Output of a DFT surrogate for materials that may not exist (not simulated directly):

| Formula | Symmetry | Method | Limiting efficiency of a 0.5-micrometre-thick solar cell based on the direct absorption spectrum [%] |
|---|---|---|---|
| Mg2CrV3O11 | P-1 | ML-r2SCAN+U shifted to the HSE06 gap | 0.6 |